# Learned estimates of DFT results for known or invented materials (not calculations)

compound	method	remark	density (d) [g/cm³]
a-(ZnO)0.532(In2O3)0.266(WO3)0.203	ML-r2SCAN+rVV10	a learned potential made the glass	6.60
amorphous Te79Co12Hf9 oxynitride with 11% N	ML-r2SCAN+rVV10	a learned potential made the glass	5.73
a-(SiO2)0.795(B2O3)0.088(Na2O)0.082(TiO2)0.035	ML-r2SCAN+rVV10	a learned potential made the glass	2.23
a-Ge24Si21Se55 (at.%)	ML-r2SCAN+rVV10	a learned potential made the glass	3.94
amorphous Si90Mo10 oxide	ML-r2SCAN+rVV10	a learned potential made the glass	2.49
a-Fe56S44 (at.%)	ML-r2SCAN+rVV10	a learned potential made the glass	5.26
a-Ge13Si32B14S41 (at.%)	ML-r2SCAN+rVV10	a learned potential made the glass	2.59
a-La0.56Al0.44O1.21N0.2	ML-r2SCAN+rVV10	a learned potential made the glass	5.18
a-(La2O3)0.56(Sc2O3)0.44	ML-r2SCAN+rVV10	a learned potential made the glass	5.41
a-(Bi2O3)0.63(Ta2O5)0.37	ML-r2SCAN+rVV10	a learned potential made the glass	8.45
a-(Y2O3)0.333(TeO2)0.667	ML-r2SCAN+rVV10	a learned potential made the glass	5.32
a-Si0.62Sc0.29B0.09O0.62N0.79	ML-r2SCAN+rVV10	a learned potential made the glass	3.01
a-Ge51Sb8Te41 (at.%)	ML-r2SCAN+rVV10	a learned potential made the glass	5.54
a-(TiO2)0.92(SrO)0.08	ML-r2SCAN+rVV10	a learned potential made the glass	3.99
amorphous Si78Li17B5 oxide	ML-r2SCAN+rVV10	a learned potential made the glass	2.24
Co83Hf10B7 amorphous alloy (at.%)	ML-r2SCAN	a learned potential made the glass	9.78
a-(BaO)0.571(TeO2)0.37(Al2O3)0.058	ML-r2SCAN+rVV10	a learned potential made the glass	5.18
amorphous Nb69La31 oxide	ML-r2SCAN+rVV10	a learned potential made the glass	5.10
a-La30Sb19Se51 (at.%)	ML-r2SCAN+rVV10	a learned potential made the glass	5.81
30.7In2O3-58.8TeO2-6.5SiO2-3.9WO3 glass (mol%)	ML-r2SCAN+rVV10	a learned potential made the glass	5.94
a-Ni66W13P3N18 (at.%)	ML-r2SCAN	a learned potential made the glass	10.08
amorphous Al75Ba25 oxynitride with 48% N	ML-r2SCAN+rVV10	a learned potential made the glass	3.94
amorphous Co66Si34 oxide	ML-r2SCAN+rVV10	a learned potential made the glass	4.00
a-Si0.51Hf0.42Al0.07O0.79N0.79	ML-r2SCAN+rVV10	a learned potential made the glass	6.04
amorphous Y60Ga40 oxide	ML-r2SCAN+rVV10	a learned potential made the glass	5.16
amorphous Si4S60Te36	ML-r2SCAN+rVV10	a learned potential made the glass	3.67
a-(Ta2O5)0.95(La2O3)0.05	ML-r2SCAN+rVV10	a learned potential made the glass	7.45
amorphous Hf29Sn26Si15Se30	ML-r2SCAN+rVV10	a learned potential made the glass	7.92
amorphous S89Ga11 oxide	ML-r2SCAN+rVV10	a learned potential made the glass	2.94
a-(HfO2)0.506(Al2O3)0.167(SiO2)0.259(Sc2O3)0.068	ML-r2SCAN+rVV10	a learned potential made the glass	5.88
a-(ZrO2)0.8(Al2O3)0.143(BaO)0.057	ML-r2SCAN+rVV10	a learned potential made the glass	5.01
Fe74Nb5B21 amorphous alloy (at.%)	ML-r2SCAN	a learned potential made the glass	7.44